Estimates, from a fitted model

# ML-estimated highest phonon frequency ω_max [cm-1]; ML-estimated formation enthalpy per atom [eV per atom]
Eu$_2$TeS$_3$O$_{11}$ | 1097 -2.1
La3Mo(ClS2)3 | 465 -2.0
Zn$_{0.08}$Fe$_{0.92}$S | 386 -0.57
Tl$_2$S$_3$ (thallium(III) sulfide) | 386 -0.24
SrO$_{0.92}$S$_{0.08}$ | 326 -3.0
Na0.01Li0.99N3 | 2109 0.03
Lu$_{0.69}$Yb$_{0.31}$H$_{1.96}$O$_{0.02}$ | 1344 -0.74
SrPtO$_3$ | 640 -1.8
V2Si | 471 -0.55
Nb$_{0.174}$CoSbO$_{0.696}$ | 493 -0.78
BFO | 1519 -2.8
Li$_{16}$H$_{15}$As (P-1, no. 2) | 997 -0.45
F$_2$ | 1108 -0.22
Ag$_3$Cd$_2$NiO$_6$ | 609 -0.75
Ba$_2$Zr$_2$NF$_9$ | 728 -3.8
Ag$_{0.87}$Li$_{0.13}$NbO$_3$ | 842 -2.1
ErMgGe$_2$ | 262 -0.60
YTeBr | 200 -1.8
Ni4Ta2O9 | 809 -2.1
Ta2MoO7 | 869 -2.7
Gd$_2$NGe$_2$ | 462 -1.1
Os$_3$Te (I-4, no. 82) | 247 0.27
GeV2O7 | 1024 -2.2